Machine-learning estimates for materials that may not exist (not simulated directly):

- Cd3Ca2Sb10F60 (space group P-1), neutral vacant Sb site (Va_Sb), Sb-rich: ML-r2SCAN+rVV10 formation energy E_f 14.4 eV
- SnZn7Cu16Si8S32 (space group Cm): ML-hybrid DFT (HSE06) total (electronic + ionic) dielectric constant 9
- amorphous Ge44Ta29Ti19W8 oxide: ML-DFT (r2SCAN) (remark: a learned potential made the glass) dielectric constant κ (static) 11
- 1L MoSi2N4 in contact with Re (0001): ML-r2SCAN+rVV10 with HSE06 band edges (remark: this method failed a lab check) n-SBH 0.3 eV
- Mg0.64La0.19Nb0.17O1.35 glass: ML-r2SCAN with HSE06's shift (remark: a learned potential made the glass; this method failed a lab check) estimated Tauc optical gap 4.6 eV
- LaYInBIr (space group I41md): ML-DFT (r2SCAN) K_0 85 GPa
- Ta15Hf6Li6N28 (space group P-3): ML-DFT (r2SCAN) ΔE_f -1.4 eV per atom
- TaK3PoSe3 (space group R3m), vacant Po site (Va_Po): ML-DD-RSH-CAM (remark: further charges may be stable) charge-state transition level (0/+) referenced to the VBM 1.8 eV
- Zn3Se2Cl2 (space group I213), antisite Se on the Zn sublattice (Se_Zn): ML-r2SCAN+rVV10 with HSE06 band edges (remark: further charges may be stable) charge-state transition level (0/+) referenced to the VBM 1.0 eV
- VScB3 (space group Pmma): ML-DFT (r2SCAN) ΔE_f -0.8 eV per atom
- In2LiPS2 (space group I-4m2), at 300 K: ML-r2SCAN+rVV10 lattice contribution to thermal conductivity in the isotopically pure limit 14 W/m-K
- Li2MoVAs4O14 (space group P1): ML-r2SCAN+U effective hole mass 16 m_0